## MoNi$_3$/zinc telluride (110)
ML-r2SCAN meta-GGA results
interface energy E$_{int}$: 1.26 J/m^2

## Im-3m Na(111) on Pnnm FeP2(001)
ML-r2SCAN+rVV10 results
remark: this method failed a lab check
ideal work of separation: 1.62 J/m^2

## bilayer AcI3
ML-r2SCAN+rVV10 results
remark: this method failed a lab check
W$_{sep}$: 0.207 J/m^2

## bismuth indate–Ba$_x$Pb$_{1-x}$SnO$_3$ (x = 0.5) heterointerface, coherently strained to (001)-oriented SrTiO$_3$
an ML model of a dielectric-dependent hybrid + SOC results
remark: this method failed a lab check
conduction band discontinuity ΔE$_c$ (positive if higher in Ba$_{0.5}$Pb$_{0.5}$SnO$_3$): -1.11 eV

## amorphous Ni76Zn24 oxide
ML-r2SCAN+rVV10 results
remark: a learned potential made the glass
energy of formation from the elements: -1.39 eV/atom

## Cu$_4$Rh [No. 65]
ML-r2SCAN+rVV10 results
unscreened plasma frequency: 5.65 eV

## amorphous Se-Si-Sb (29 at.% Si and 23 at.% Sb, balance Se)
an ML model of a learned potential results
ρ$_{mass}$: 3.90 g/cm^3

## Ho$_2$Sc [No. 166]
ML-r2SCAN meta-GGA results
shear modulus: 30.1 GPa

## LiGa (100) [Fd-3m]/carbon (100) [Fd-3m] interface, fit 3
ML-r2SCAN+rVV10 with HSE06 band edges results
remark: this method failed a lab check
Schottky barrier height for electrons: 4.40 eV

## BaMoF6 [C2/m]
ML-r2SCAN+U results
hole effective mass: 15.2 m₀

## La$_6$WO$_{12}$ [No. 148], vanadium-for-W substitution, optimal growth conditions for forming the defect
ML-r2SCAN with HSE06 band edges results
remark: further charges may be stable
formation energy with the Fermi level at midgap: 0.89 eV

## amorphous barium zinc zirconium oxide (Zn/(Ba+Zn+Zr) = 0.36, Zr/(Ba+Zn+Zr) = 0.24)
ML-r2SCAN+rVV10 results
remark: a learned potential made the glass
mass density ρ$_m$: 5.43 g/cm^3